Estimates for ideal, clean interfaces

| formula | functional | remark | work of separation (WoS) [J/m2] |
|---|---|---|---|
| BAs(110) (F4̄3m) with a LiI(110) (Fm3̄m) overlayer | estimated r2SCAN+rVV10 | - | 0.26 |
| NdOCl(001) (P4/nmm) with a CoAl₂O₄(100) (Fd3̄m) overlayer | estimated r2SCAN+rVV10 | - | 1.54 |
| V₃B₂(110) (P4/mbm) with a Cu(110) (Fm3̄m) overlayer | estimated r2SCAN+rVV10 | - | 4.41 |
| Zr(101̄0) (P6₃/mmc) with a TaN(100) (Fm3̄m) overlayer | estimated r2SCAN+rVV10 | - | 3.49 |
| Zr₃Te(100) (I4̄) with a NbIr₃(110) (Pm3̄m) overlayer | estimated r2SCAN+rVV10 | - | 4.8 |
| NbAs₂(201̄) (C2/m) with a HoMg(100) (Pm3̄m) overlayer | estimated r2SCAN+rVV10 | - | 3.1 |
| SrIn₂O₄(101) (Pnma) with a HfB₂(101̄1) (P6/mmm) overlayer | estimated r2SCAN+rVV10 | this method failed a lab check: work of separation | 1.92 |
| Ti₂O(0001) (P3̄m1) with a MoP(0001) (P6̄m2) overlayer | estimated r2SCAN+rVV10 | - | 5.38 |